1. monoclinic Cl2 Co1 O3 Sb2 [C2/m]: ML-r2SCAN+U+rVV10 and HSE06 infrared intensity I_IR of the strongest IR-active phonon 1231 km/mol
2. NaSrCa2ZnP3 [P4mm]: ML-r2SCAN+rVV10 and r2SCAN infrared intensity I_IR of the strongest IR-active phonon 1161 km/mol
3. Ni3N2 [Ia-3]: ML-r2SCAN meta-GGA infrared intensity I_IR of the strongest IR-active phonon 1708 km/mol
4. monoclinic C4H9N7 [P21/m]: ML-r2SCAN meta-GGA infrared intensity I_IR of the strongest IR-active phonon 1841 km/mol
5. orthorhombic Cu2 K1 Se4 V1 [Ama2]: ML-r2SCAN and HSE06 infrared intensity I_IR of the strongest IR-active phonon 156 km/mol
6. orthorhombic Al1 B1 Mg1 O4 [Ccc2]: ML-r2SCAN meta-GGA infrared intensity I_IR of the strongest IR-active phonon 866 km/mol
7. monoclinic Ag1 O8 V3 [C2/m]: ML-r2SCAN meta-GGA infrared intensity I_IR of the strongest IR-active phonon 6423 km/mol
8. orthorhombic In1 O5 Rh1 Sr2 [Cmc21]: ML-r2SCAN meta-GGA infrared intensity I_IR of the strongest IR-active phonon 1114 km/mol
9. Na2Nb3P3O16 [C2/m]: ML-r2SCAN meta-GGA infrared intensity I_IR of the strongest IR-active phonon 5691 km/mol
10. monoclinic Hf2 O6 Ti1 [P21/c]: ML-r2SCAN meta-GGA infrared intensity I_IR of the strongest IR-active phonon 1749 km/mol
11. tetragonal F1 I1 [P42/ncm]: ML-r2SCAN+rVV10 and r2SCAN infrared intensity I_IR of the strongest IR-active phonon 468 km/mol
12. triclinic Cu1 F12 Sb2 [P-1]: ML-r2SCAN+rVV10 and r2SCAN infrared intensity I_IR of the strongest IR-active phonon 460 km/mol
13. monoclinic C3H4F3NO [P21/c]: ML-PBEsol+U infrared intensity I_IR of the strongest IR-active phonon 1313 km/mol
14. ZnMgS2 [Cm]: ML-r2SCAN meta-GGA infrared intensity I_IR of the strongest IR-active phonon 273 km/mol
15. rhombohedral Ge1 P2 S6 [R3]: ML-r2SCAN+rVV10 and r2SCAN infrared intensity I_IR of the strongest IR-active phonon 1390 km/mol
16. Ba3Sc2Ni8Te2P6O36 [P1]: ML-r2SCAN+U and HSE06 infrared intensity I_IR of the strongest IR-active phonon 3155 km/mol
17. Ba3Fe2(SeO3)6 [R-3c]: ML-r2SCAN+U and HSE06 infrared intensity I_IR of the strongest IR-active phonon 4562 km/mol
18. rhombohedral Ni4 O8 Zr1 [R-3m]: ML-r2SCAN+U and HSE06 infrared intensity I_IR of the strongest IR-active phonon 3622 km/mol
19. monoclinic B2 Ba5 O13 Ta2 [C2]: ML-r2SCAN and PBEsol+U infrared intensity I_IR of the strongest IR-active phonon 2931 km/mol
20. orthorhombic F7 Mg2 Na1 Sr1 [Imma]: ML-r2SCAN meta-GGA infrared intensity I_IR of the strongest IR-active phonon 353 km/mol
21. triclinic C6H10N4O [P-1]: ML-r2SCAN meta-GGA infrared intensity I_IR of the strongest IR-active phonon 2757 km/mol
22. monoclinic As1 S1 Si1 [C2/m]: ML-r2SCAN+rVV10 and r2SCAN infrared intensity I_IR of the strongest IR-active phonon 549 km/mol
23. tetragonal Fe1 Mo1 O6 Rh1 [P42nm]: ML-r2SCAN+U and HSE06 infrared intensity I_IR of the strongest IR-active phonon 3753 km/mol
24. monoclinic Ge2 O5 Sr1 [C2/c]: ML-r2SCAN meta-GGA infrared intensity I_IR of the strongest IR-active phonon 887 km/mol
25. triclinic Al7 As6 In4 Sb5 [P1]: ML-r2SCAN+rVV10 and r2SCAN infrared intensity I_IR of the strongest IR-active phonon 791 km/mol
26. monoclinic Ac1 Li1 O5 U1 [C2/c]: ML-r2SCAN meta-GGA infrared intensity I_IR of the strongest IR-active phonon 1545 km/mol
27. beta-LiAlO2: ML-r2SCAN meta-GGA infrared intensity I_IR of the strongest IR-active phonon 376 km/mol
28. cubic Cs1 Fe2 K4 Nb1 O8 [F-43m]: ML-r2SCAN meta-GGA infrared intensity I_IR of the strongest IR-active phonon 4777 km/mol
29. KInSiS4 [P21]: ML-r2SCAN+rVV10 and r2SCAN infrared intensity I_IR of the strongest IR-active phonon 426 km/mol
30. trigonal Nb1 O6 Sb1 Sr1 [P312]: ML-r2SCAN meta-GGA infrared intensity I_IR of the strongest IR-active phonon 2885 km/mol
31. orthorhombic Ba1 Te3 Zr1 [Pnma]: ML-r2SCAN+rVV10 and r2SCAN infrared intensity I_IR of the strongest IR-active phonon 490 km/mol
32. orthorhombic Ca5 O10 Ru2 [C2221]: ML-r2SCAN and HSE06 infrared intensity I_IR of the strongest IR-active phonon 2088 km/mol